Estimates from a network trained on simulations for materials that may not exist (not calculations):

## MnIr(112) (P4/mmm)/ZrH2(112) (I4/mmm)
ML-r2SCAN+rVV10 results
ΔΦ (MnIr relative to ZrH2): 1.3 eV

## RhSi(100) (P213)/Cu(100) (Fm-3m)
ML-r2SCAN+rVV10 results
ΔΦ (RhSi relative to Cu): 0.0 eV

## WN(0001) (P-6m2)/YB6(111) (Pm-3m), coincidence cell 2
ML-r2SCAN+rVV10 results
ΔΦ (WN relative to YB6): 1.1 eV

## TaC(100) (Fm-3m)/WC(11-20) (P-6m2)
ML-r2SCAN+rVV10 results
ΔΦ (TaC relative to WC): -1.2 eV

## FePt(001) (P4/mmm)/VP(10-10) (P63/mmc)
ML-r2SCAN+rVV10 results
ΔΦ (FePt relative to VP): -0.4 eV

## In(101) (I4/mmm)/HfN(100) (Fm-3m)
ML-r2SCAN+rVV10 results
ΔΦ (In relative to HfN): 1.8 eV

## Dy(10-10) (P63/mmc)/NbP(103) (I41md)
ML-r2SCAN+rVV10 results
ΔΦ (Dy relative to NbP): -1.6 eV

## Mn2Au(001) (I4/mmm)/PrPt2(100) (Fd-3m), coincidence cell 3
ML-r2SCAN+rVV10 results
ΔΦ (Mn2Au relative to PrPt2): 0.0 eV

## Na(110) (Im-3m)/TiSi(110) (Pnma)
ML-r2SCAN+rVV10 results
ΔΦ (Na relative to TiSi): -1.2 eV

## Hf5Si3(10-10) (P63/mcm)/ZrGe(010) (Pnma)
ML-r2SCAN+rVV10 results
ΔΦ (Hf5Si3 relative to ZrGe): -0.2 eV

## MgAu(110) (Pm-3m)/Ru(0001) (P63/mmc)
ML-r2SCAN+rVV10 results
ΔΦ (MgAu relative to Ru): -1.0 eV

## Ti3AlC2(0001) (P63/mmc)/Pt(111) (Fm-3m)
ML-r2SCAN+rVV10 results
ΔΦ (Ti3AlC2 relative to Pt): -1.0 eV

## Fm-3m Al(100) on P63/mmc Ta2AlC(0001)
ML-r2SCAN+rVV10 results
ΔΦ (Al relative to Ta2AlC): -0.8 eV

## V2C(010) (Pbcn)/Ta5B6(010) (Cmmm)
ML-r2SCAN+rVV10 results
ΔΦ (V2C relative to Ta5B6): -1.7 eV

## Fm-3m TiN(100) on Fd-3m Ti2C(110)
ML-r2SCAN+rVV10 results
ΔΦ (TiN relative to Ti2C): -0.8 eV

## SrMg(110) (Pm-3m)/Cu(100) (Fm-3m), coincidence cell 3
ML-r2SCAN+rVV10 results
ΔΦ (SrMg relative to Cu): -1.7 eV